Estimated by a model fitted to DFT

R-3c LaCuO3(10-14) on Fm-3m Co2MnGa(110) by surrogate r2SCAN+rVV10 -> work of separation 3.26 J/m²
cubic TbTe (100) on top of cubic InP (110) by surrogate r2SCAN+rVV10 (remark: this method failed a lab check: work of separation) -> work of separation 0.83 J/m²